Machine-learning estimates, not calculations

Within ML-HSE06, Nb on Al's site next to interstitial Cl in α-Al2O3 (remark: shallow levels aren't counted) is found to have a 0/-1 thermodynamic level (from VBM) of 5.62 eV.